ML estimates for materials that may not exist (not first-principles results)

According to ML-r²SCAN, Sc3Pt4In4 (R-3m) has a predicted band-gap energy (incl. SOC) of 0.00 eV.
According to ML-r2SCAN+rVV10, Bi3AlAs4 (Pm-3m, no. 221) has an imaginary part of the interband dielectric function at 1.25 eV of 67.
At the ML-r2SCAN+rVV10 shifted to the HSE06 gap level, Ga3CaBr7 (C2) shows a V-number of 17.1.
According to ML-r2SCAN+rVV10, Sr2Ga8Se14S (Pmn21) has an electron DOS mass m_de of 0.84 m_0.
According to ML-r2SCAN+rVV10, Y2GeSb4 (P-4m2, no. 115) has an rms electron group velocity at E_F of 8.7 ×10⁵ m/s.
According to ML-r²SCAN, Be3Mo2O9 (R-3c, no. 167) (for T = 300 K) has a median mean free path Λ of thermal energy carriers of 26.3 nm.
At the ML-r²SCAN level, SrHg2 (Pa-3, no. 205) shows a Young modulus of 35.7 GPa.
At the ML-r²SCAN level, LiSmGe2 (Pnma, no. 62) shows a Drude plasma energy (maximum over directions) of 3.34 eV.
According to ML-r²SCAN, Mg5Si4Bi (P4/mmm, no. 123) has an ε_1 at 633 nm of -4.9.
At the ML-r2SCAN+rVV10 level, CsAuUTe3 (Cmcm) shows a maximum spin moment within an atomic sphere of 2.26 μ_B.
At the ML-r2SCAN+U level, MgCoGeO4 (Imma, no. 74) shows a vib. free energy (100 K) of 73.0 meV atom⁻¹.
According to ML-r2SCAN+rVV10 and HSE06, Mg4MnTe5 (I-4) has a max. thickness-mode k² of 0.53 %.
At the ML-PBEsol+U, on the structure from r2SCAN+U, of the electrons alone, at long wavelengths level, NaInMg6O8 (Pm-3, no. 200) shows a refractive index anisotropy (Δn) of 0.000.
According to ML-r2SCAN+rVV10, W6As2Se6S9 (P31m, no. 157) has a net spin moment of 0.000 μ_B/atom.
At the ML-r²SCAN level, Sr3In3Si8 (Immm, no. 71) shows a daylight transmittance of a 10 nm film of 19.6 %.
At the ML-r²SCAN level, Tb2Rh3Au5 (Cmc21, no. 36) shows a minimum plasma energy ħω_p of 2.11 eV.
At the ML-r²SCAN level, Mn3InAl2 (P4/mmm, no. 123) shows a compressional wave velocity of 5.37 km/s.
According to ML-r²SCAN, Sr2AuGa3 (P-6m2) has a C44 of 22.5 GPa.
At the ML-r2SCAN+rVV10 level, Pca21 HfO2(100) on I-42d CuGaSe2(110) shows an interfacial dipole of -0.26 eV.
At the ML-r2SCAN+rVV10 level, K6SI4 (P4/mnc) shows a cohesive energy with SOC of 2.74 eV atom⁻¹.
At the ML-r²SCAN level, RaLi2SnS4 (I222, no. 23) (for T = 300 K) shows a κ_L along c of 1.79 W/m·K.
According to ML-r2SCAN shifted to the HSE06 gap, TbMg2FeMo2O11 (P-421m, no. 113) has a long-wavelength refractive-index anisotropy of 0.032.
At the ML-r²SCAN level, Sr3CaSbPO (P21/m, no. 11) shows a hole effective mass along the c axis of 0.92 m_0.
At the ML-r²SCAN level, Na4Mg12In2H3Pt5 (P4/mmm, no. 123) shows a minimum Drude plasma frequency over polarization directions of 2.77 eV.